Machine-learning estimates, not calculations

Calculations on a Cr_{i}-Sc_{Hf} pair in monoclinic HfO2 (space group P2_1/c) with ML-predicted hybrid DFT (HSE06) (remark: shallow levels aren't counted) yield a charge-state transition level (−/2−) under the CBM of 0.55 eV.